Estimates for ideal, clean interfaces

Im-3m Cr(100) on Pm-3m Ti$_{3}$InN(100); estimated r²SCAN+rVV10; ideal work of separation (W$_{sep}$) 4.38 J/m2
P4/mmm BaNb$_{7}$O$_{9}$(001) on Fm-3m Al(111); estimated r²SCAN+rVV10; ideal work of separation (W$_{sep}$) 1.04 J/m2
Pm-3m BaNbO$_{3}$(111) on P-3m1 SrMg$_{2}$N$_{2}$(0001); estimated r²SCAN+rVV10 (remark: this method failed a lab check: work of separation); ideal work of separation (W$_{sep}$) 1.83 J/m2
I4/mcm W5Si3(100) on P4/nmm Ta2Se(001); estimated r²SCAN+rVV10; ideal work of separation (W$_{sep}$) 1.3 J/m2
P6/mmm LaGa$_{2}$(10-11) on P6/mmm TaB$_{2}$(0001); estimated r²SCAN+rVV10; ideal work of separation (W$_{sep}$) 3.11 J/m2
Fm-3m YB$_{12}$(111) on R-3 ZnTiO$_{3}$(0001); estimated r²SCAN+rVV10 (remark: this method failed a lab check: work of separation); ideal work of separation (W$_{sep}$) 1.34 J/m2
Nb(110) on OsO2(101) (rutile structure); estimated r²SCAN+rVV10 (remark: this method has passed no lab check, and failed one on pairs that react); separation work 4.6 J/m2
Cd(0001) on CoSi2(111) (fluorite structure); estimated r²SCAN+rVV10 (remark: this method has passed no lab check, and failed one on pairs that react); separation work 1.77 J/m2
Pm-3m NdZn(110) on P4/mbm RbAlF$_{4}$(100); estimated r²SCAN+rVV10 (remark: this method failed a lab check: work of separation); ideal work of separation (W$_{sep}$) 0.66 J/m2
R-3c LaAlO$_{3}$(10-14) on I4$_{1}$/amd YVO$_{4}$(110); estimated r²SCAN+rVV10; ideal work of separation (W$_{sep}$) 2.02 J/m2
P4/mbm Nb$_{3}$B$_{2}$(100) on I4/mmm In(101); estimated r²SCAN+rVV10; ideal work of separation (W$_{sep}$) 2.67 J/m2
R-3 Mo$_{3}$Te$_{4}$(01-12) on P2$_{1}$/m Nb$_{2}$Se$_{3}$(10-1); estimated r²SCAN+rVV10; ideal work of separation (W$_{sep}$) 0.46 J/m2
Pm-3m PdCu$_{3}$(100) on I4/mmm In(110); estimated r²SCAN+rVV10; ideal work of separation (W$_{sep}$) 2.58 J/m2
C2/c Ta6S(001) on Fm-3m NaI(110); estimated r²SCAN+rVV10 (remark: this method failed a lab check: work of separation); ideal work of separation (W$_{sep}$) 0.68 J/m2
Pm-3m NdZn(100) on C222$_{1}$ Y$_{3}$TaO$_{7}$(010); estimated r²SCAN+rVV10 (remark: this method failed a lab check: work of separation); ideal work of separation (W$_{sep}$) 1.4 J/m2
Pm-3m LiTl(111) on Pmc2$_{1}$ ScAlN$_{2}$(010) [wurtzite (10-10)]; estimated r²SCAN+rVV10 (remark: this method failed a lab check: work of separation); ideal work of separation (W$_{sep}$) 1.64 J/m2
I4$_{1}$/amd YSi$_{2}$(101) on Fddd RuAl$_{2}$(101); estimated r²SCAN+rVV10 (remark: this method failed a lab check: work of separation); ideal work of separation (W$_{sep}$) 2.46 J/m2
Hf(0001) on SiO2(110) (rutile structure); estimated r²SCAN+rVV10 (remark: this method failed a lab check: a work of adhesion's change between two substrates); separation work 2.15 J/m2
Pm-3m TmTl(110) on P-31c Ti$_{6}$O(0001); estimated r²SCAN+rVV10; ideal work of separation (W$_{sep}$) 2.99 J/m2
I4/mcm Co2B(101) on Pnna BiTaO4(010); estimated r²SCAN+rVV10 (remark: this method failed a lab check: work of separation); ideal work of separation (W$_{sep}$) 0.61 J/m2
Cmcm Fe$_{3}$Al$_{2}$Si$_{4}$(010) on C2/m TaSb$_{2}$(001); estimated r²SCAN+rVV10; ideal work of separation (W$_{sep}$) 3.57 J/m2
Cu(111)/scheelite-type SrMoO$_{4}$(112) stack; estimated r²SCAN+rVV10 (remark: this method failed a lab check: a work of adhesion's change between two substrates); separation work 0.7 J/m2
P-3m1 Ti$_{2}$O(10-10) on P6$_{3}$/mcm Zr$_{5}$Si$_{3}$(10-11); estimated r²SCAN+rVV10; ideal work of separation (W$_{sep}$) 3.96 J/m2
Mg(0001)/orthorhombic perovskite-type NaTaO$_{3}$(120) stack; estimated r²SCAN+rVV10 (remark: this method failed a lab check: a work of adhesion's change between two substrates); separation work 0.9 J/m2
Fm-3m ErAs(100) on Fm-3m TbAs(100); estimated r²SCAN+rVV10; ideal work of separation (W$_{sep}$) 1.77 J/m2
P6$_{3}$/mcm Hf$_{5}$Al$_{3}$N(0001) on P6$_{3}$/mmc Ti$_{2}$GaN(0001); estimated r²SCAN+rVV10; ideal work of separation (W$_{sep}$) 4.41 J/m2
Fm-3m ScAs(100) on P6/mmm TiB$_{2}$(10-12); estimated r²SCAN+rVV10; ideal work of separation (W$_{sep}$) 2.13 J/m2
I41/amd Zr9S2(101) on Fm-3m Pb(110); estimated r²SCAN+rVV10; ideal work of separation (W$_{sep}$) 2.43 J/m2
Im-3m Mo(110) on I4/mmm NbGa$_{3}$(101); estimated r²SCAN+rVV10; ideal work of separation (W$_{sep}$) 3.96 J/m2
Cmcm BaPd(010) on I4/mmm WSi2(101); estimated r²SCAN+rVV10; ideal work of separation (W$_{sep}$) 1.68 J/m2
R-3 Mo$_{3}$Te$_{4}$(10-11) on Cmmm Ta$_{5}$B$_{6}$(010); estimated r²SCAN+rVV10; ideal work of separation (W$_{sep}$) 1.49 J/m2
Pt(111) on CaO(110) (rock salt structure); estimated r²SCAN+rVV10 (remark: this method failed a lab check: a work of adhesion's change between two substrates); separation work 1.85 J/m2